Estimates for ideal, clean interfaces

I41/a SrMoO4(001) on P-4m2 AlInAs2(001) [zincblende (100)] / surrogate r2SCAN+rVV10 / work of separation: 0.41 J/m²
Mg(0001) on CaTiO3(001) (orthorhombic perovskite structure) / surrogate r2SCAN+rVV10 (remark: this method failed a lab check: a work of adhesion's change between two substrates) / work of separation: 0.9 J/m²
NbAs(001) (I4₁md) on SrCaSi(001) (Pnma) / surrogate r2SCAN+rVV10 (remark: this method failed a lab check: work of separation) / work of separation: 2.08 J/m²
SrMg(100) (Pm-3m) on W(110) (Im-3m) / surrogate r2SCAN+rVV10 / work of separation: 2.52 J/m²
Fe₃Al₂Si₄(010) (Cmcm) on AcH₂(111) (Fm-3m) / surrogate r2SCAN+rVV10 / work of separation: 1.87 J/m²
CoPt(101) (P4/mmm) on TiNiSn(110) (F-43m) / surrogate r2SCAN+rVV10 (remark: this method failed a lab check: work of separation) / work of separation: 3.75 J/m²
AlP(110) (F-43m) on Ca₃SiO(001) (Pnma) / surrogate r2SCAN+rVV10 / work of separation: 1.14 J/m²
P21/c BaO2H2(001) on F-43m ZnS(111)B / surrogate r2SCAN+rVV10 / work of separation: 1.04 J/m²